These calculated values have been blurred a little, so none is exact.

Estimated bulk-to-interface segregation energy ΔE$_{seg}$ (Si$_{0.75}$Ge$_{0.25}$ bulk reference) for Al in place of Ge or Si at the interface of Si0.75Ge0.25 on Si(001) (1.69×10¹⁴ per cm²) (remark: the alloy is an ordered stand-in) (approximate DFT-r2SCAN): about 0.01 eV.
Using approximate r²SCAN (VASP, relaxed), we find that the energy change on segregation from the bulk for silicon contacted by amorphous Ti$_{0.50}$Si$_{0.50}$ (sample 26) with Al in place of Si at site 2 of plane 3 (4 neighboring Si atoms) is -1.26 eV.
In this work, the (2-/1-) defect level above the top of the valence band for O on N's site next to Si on Al's site in wurtzite AlN (P63mc) (remark: at or just beyond a band edge in HSE06) at the approximate DFT-r2SCAN level is 5.2 eV.
The approximate r²SCAN+rVV10 with HSE06 band edges data give the conduction band lineup (PbO measured from SnS$_{2}$) for 1L-PbO/1L-SnS$_{2}$ (remark: unreliable, as it has next to no gap) as about 2.76 eV.
Checked the approximate DFT-r2SCAN conduction band lineup (Ge measured from Si$_{0.25}$Ge$_{0.75}$) for the interface of Ge on Si0.25Ge0.75(001) (remark: the alloy is an ordered stand-in) and got 0.09 eV.
Our approximate DFT-r2SCAN estimate of the (1-/1+) defect level above the top of the valence band for Zr on Hf's site next to interstitial H in monoclinic HfO2 (P21/c) is about 3.1 eV.
This section concerns F on O's site next to Sc on Hf's site in monoclinic HfO2 (P21/c), whose (0/1+) defect level above the top of the valence band in approximate DFT-HSE06 is 0.1 eV.
For P3$_{1}$21 AlAsO$_{4}$(01-12) on top of P2$_{1}$3 OsSi(100), the approximate r²SCAN+rVV10 with HSE06 band edges conduction band lineup (AlAsO$_{4}$ measured from OsSi) is 1.44 eV.
As for the I4$_{1}$md NbAs(001)/F-43m CdS(110) interface (remark: this method failed a lab check: a barrier's change between two metals on one substrate), the p-type Schottky barrier height with approximate r²SCAN+rVV10 with HSE06 band edges comes out at about 2.15 eV.
Next is the vacancy–hydrogen complex ($\mathrm{V_{O}}$–$\mathrm{H_{i}}$) in ferroelectric orthorhombic hafnium(IV) oxide (remark: the atom fills the vacancy), where approximate DFT-HSE06 puts the metastable acceptor ionization energy (1-/0) at about 5.1 eV.
Q: What is the approximate DFT-HSE06 E$_{b}$ for neutral pair from neutral constituents (energy released on pairing) for the lanthanum–scandium complex (LaSr–ScTi) in tetragonal strontium titanium trioxide (remark: sensitive to the host's soft mode; the perfect host can distort, which the reference lacks)? A: 3.29 eV.
Approximate r²SCAN+rVV10 with HSE06 band edges | I4/mmm Pt2Si(112) on R3m RbIO3(11-20) (remark: this method failed a lab check: a barrier's change between two metals on one substrate) | n-type Schottky barrier height | about 1.15 eV
The segregation energy normalised per defect that approximate DFT-r2SCAN assigns to a Σ3(112) grain boundary in Cu with O in hole 1 and O in hole 2 and O for its tight atom is about -0.88 eV.
Approximate r²SCAN+rVV10 predicts the work of separation for Pnma Ni$_{2}$Si(001) on top of Fm-3m ThGe(100) to be about 3.23 J/m2.
We consider 1L-In2Se3-oct/1L-PtO$_{2}$ (remark: this method failed a lab check: barrier for holes), for which the approximate r²SCAN+rVV10 with HSE06 band edges valence band lineup (PtO$_{2}$ measured from In$_{2}$Se$_{3}$-oct) is -1.3 eV.
For C2/m ZnV$_{2}$O$_{6}$(10-1) on top of P6$_{3}$mc InN(10-10), the valence band lineup (ZnV$_{2}$O$_{6}$ measured from InN) at the approximate r²SCAN+rVV10 with HSE06 band edges level of theory is -1.71 eV.
For the n-type Schottky barrier height for Pm-3m Ni3Ge(111) on P63/mmc BN(0001) (remark: this method failed a lab check: a barrier's change between two metals on one substrate), the approximate r²SCAN+rVV10 with HSE06 band edges value is 3.2 eV.
